ML estimates for known or invented materials (not calculations).

With ML-r²SCAN, we obtain for NaNdF4 in I41/a, tetragonal a vibrational free energy (100 K) of 40.2 meV/atom.